Estimated by a model fitted to DFT

rutile TiO2 [P42/mnm], nearest-neighbour configuration of the Mg-on-Ti substitution and F at an interstitial site
functional: estimated HSE06
remark: shallow levels aren't counted
transition level above valence band (-1/-2): 0.81 eV

zinc-blende SiGe, complex of S substituting for Ge and the B-on-Ge substitution at nearest-neighbour separation, an ordered alloy
functional: ML-HSE06
remark: shallow levels aren't counted
(+1/0) level measured from the valence band maximum: 0.82 eV

zinc-blende GaP, 1NN complex of the F interstitial with Al on the Ga sublattice
functional: surrogate HSE06
energy gain upon Al_Ga(0) + F_i(-1) → Al_Ga–F_i(-1): 0.29 eV

α-quartz SiO2, first-neighbour pair formed by Se occupying one O site and Sc on the Si sublattice
functional: ML-estimated HSE06
binding energy evaluated at mid-gap: 0.31 eV

cubic GaAs, indium substituting for gallium paired with lithium replacing a gallium atom
functional: surrogate HSE06
binding energy (attraction positive) for In_Ga(0) + Li_Ga(0) → In_Ga–Li_Ga(0): 0.05 eV

InGaZnO4 [P2/m], nearest-neighbour configuration of an interstitial O atom and Si at a site normally held by Ga, an ordered alloy
functional: estimated HSE06
energy lowering upon pairing, Si_Ga(+1) + O_i(+1) → Si_Ga–O_i(+2): -0.44 eV

argutite (GeO2), complex of the Li_Ge substitutional defect and substitutional Cd on the Ge site at nearest-neighbour separation
functional: surrogate HSE06
complex binding energy, Cd_Ge(-2) + Li_Ge(-3) → Cd_Ge–Li_Ge(-5): -2.14 eV

α-Al2O3, Mn atom occupying an Al site paired with Zr at an Al site
functional: ML-predicted HSE06
charge-neutral pair binding energy: 3.55 eV

germanium, Ag at a Ge site next to substitutional C on the Ge sublattice
functional: surrogate HSE06
binding energy evaluated at the valence band's top: 0.6 eV

monoclinic HfO2, In_Hf-V_Hf complex
functional: surrogate HSE06
binding energy of the neutral pair: 0.8 eV

bixbyite In2O3, interstitial Fe next to interstitial Na
functional: ML-predicted HSE06
remark: shallow levels aren't counted
ε(+3/+2) referenced to the valence band edge: 1.55 eV

wurtzite ZnO, diffusing F interstitials [+1]
functional: estimated HSE06
energy barrier for diffusion (excluding formation): 1.9 eV

C, Be interstitial in charge state +2, diamond-cubic
functional: surrogate r2SCAN
migration barrier: 1.34 eV

h-BN [P63/mmc], Hf on B's site next to Se on N's site
functional: ML-estimated HSE06
complex binding energy for total charge 0: 2.49 eV

zinc-blende BAs, -3 state of vacancy-assisted La on B sites (with V_B)
functional: ML-estimated r2SCAN
kinetic barrier to long-range diffusion: 3.96 eV

ZrO2 [P21/c], +1 state of Pd_int, monoclinic
functional: surrogate r2SCAN
hopping barrier for long-range diffusion: 2.77 eV

wurtzite GaN [P63mc], Y-on-Ga substitution directly beside a single Be atom replacing Ga
functional: surrogate HSE06
remark: shallow levels aren't counted
(0/-1) level measured from the valence band maximum: 0.57 eV

bulk 2H-MoS2, Ta occupying one Mo site immediately neighbouring W substituting for Mo
functional: ML-estimated HSE06
binding energy for all-neutral constituents: -0.13 eV

monoclinic Ga2O3, beryllium on the gallium site paired with an extra, interstitial fluorine atom
functional: estimated HSE06
remark: shallow levels aren't counted
ε(-1/-2) − E_V: 2.2 eV

wurtzite AlN, complex of Ge in place of one Al atom and an O interstitial
functional: ML-HSE06
binding energy (attraction positive) for Ge_Al(+1) + O_i(0) → Ge_Al–O_i(+1): -0.04 eV

CuAu-I ordered InGaAs2 [P-4m2], substitutional Be on the In sublattice paired with Hf in place of one Ga atom, an ordered alloy
functional: ML-predicted HSE06
complex binding energy with E_F at the valence band's top: 0.36 eV

cassiterite (SnO2), complex of silicon replacing an oxygen atom and a beryllium interstitial
functional: surrogate HSE06
remark: shallow levels aren't counted
+8/+6 level relative to the VBM: 0.76 eV

NiSi [Pnma], C_Ni with a neighbouring V_Ni, orthorhombic
functional: ML-estimated r2SCAN
activation energy for migration: 2.38 eV

hexagonal La2O3, Se interstitial in the +6 charge state
functional: surrogate r2SCAN
activation energy for migration: 2.31 eV

fluorite CaF2, Hf_int carrying total charge +4
functional: ML-HSE06
migration enthalpy: 2.98 eV

4H-SiC, Cl on Si's site next to Mo on C's site
functional: ML-estimated HSE06
remark: shallow levels aren't counted
energy of the +2/+1 transition above the valence band top: 1.32 eV

Sc2O3 [Ia-3], F_O + V_O complex [+3], bixbyite
functional: ML-HSE06
migration barrier: 1.03 eV

AlAs [F-43m], vacancy-mediated carbon diffusion, zinc-blende, on As's site, paired with a vacancy of As, charge +2
functional: estimated r2SCAN
energy barrier for diffusion (excluding formation): 2.37 eV

WSe2, mobile interstitial Pt with charge 0, bulk 2H
functional: surrogate HSE06
migration energy: 1.3 eV

silicon, Bi-on-Si substitution paired with one Ca atom in place of a host Si atom at nearest-neighbour distance
functional: ML-predicted HSE06
remark: shallow levels aren't counted
thermodynamic 0/-1 level above the valence band: 0.58 eV